Estimated by a model fitted to DFT

At the ML-r2SCAN+rVV10 level, hexagonal FeSn (0001) covered by cubic Mo (110) shows a separation work of 4.58 J/m^2.
According to ML-r2SCAN+rVV10, rhombohedral RbSmO2 (0001) covered by cubic ZnTe (110) has a separation work of 0.23 J/m^2.
At the ML-r2SCAN+rVV10 level, cubic CsF (100) covered by tetragonal NbAs (101) (remark: this method failed a lab check: work of separation) shows a separation work of 0.31 J/m^2.
According to ML-r2SCAN+rVV10, tetragonal CaHBr (001) covered by monoclinic NbAs2 (20-1) (remark: this method failed a lab check: work of separation) has a separation work of 0.25 J/m^2.